# Estimates from a network trained on simulations for real and hypothetical materials

Task: estimate the ML model of the study of adsorption in HSE06+D4 (starting from r2SCAN's structures) result for monoclinic AgAuSe(11-1) (#12).
Answer: HSE06-D4 Ead of O 2.7 eV

Task: estimate the ML-r²SCAN result for InNTi2 MAX phase(10-10).
Answer: E_ads(O) from r2SCAN -2.0 eV

Q: What does ML-r2SCAN+rVV10 give for a neutral F vacancy in AgScF2S6 (P-31c) (F-rich)?
A: The defect formation energy is 5.1 eV.

Task: estimate the ML-r²SCAN result for trigonal Ag3Ga2Mg3 (#164).
Answer: rigidity modulus 23 GPa

Task: estimate the ML-r²SCAN result for hexagonal RhYZr(0001) (#189).
Answer: WF 3.0 eV

Q: What does ML-r2SCAN with HSE06 band edges give for a vacant Sb site (Va_Sb) in tetragonal CaCdK2Sb2 (#115) (remark: further charges may be stable)?
A: The trap level Et − Ev (0/-1) is 1.3 eV.

Q: What does ML-r2SCAN and r2SCAN+rVV10 give for trigonal Cl6CsRbTh (#164)?
A: The ε∞ is 2.5.

Task: estimate the ML model of the study of adsorption in HSE06 (starting from r2SCAN's structures) result for rhombohedral B3KSi(0001) (#166).
Answer: CO adsorption energy (HSE06) -1.0 eV